Calculated results with some random noise added

approximate HSE06 gives the nitrogen-calcium pair (NO–CaHf) in monoclinic HfO2 (remark: the host may rearrange around Ca_Hf(0); the host may rearrange around N_O(+3)) a binding energy (positive if they attract) (Ca_Hf(0) + N_O(+3) → Ca_Hf–N_O(+3)) of 2.77 eV.